Neural-network predictions for possibly hypothetical materials (not calculations)

Formula, Symmetry, Functional, Remark, Predicted band gap E_g [eV]
TiSnWO₇, P2₁/c, ML-r2SCAN+rVV10, -, 2.37
Li₂CdSnSe₄, I4̄, ML-TASK, -, 2.71
TaMn₄Ga₂Co₈, Cm, ML-r2SCAN, -, 0.00
La₄AuTe₃, Pm3̄m, ML-r2SCAN, -, 0.00
Ir₆Nb₅Ge, Immm, ML-r2SCAN, -, 0.00
Ba2MgYCo8O14, P1, ML-r2SCAN+U, -, 0.88
Ho₃NO₃, P2₁/c, ML-r2SCAN+rVV10, 4f levels left out, 2.76
Be₁₁H₁₁NO₂, P2₁, ML-r2SCAN+rVV10, -, 4.03
MgY₂Cu₆, P6/mmm, ML-r2SCAN, -, 0.00
Cs₄Ni₃O₆, P1̄, ML-r2SCAN, -, 0.62
Ta₃TiAl₆Sn₂O₂₀, C2, ML-r2SCAN, -, 0.73
Mg₄Zr₂Cd₂InPt, Cm, ML-r2SCAN, -, 0.00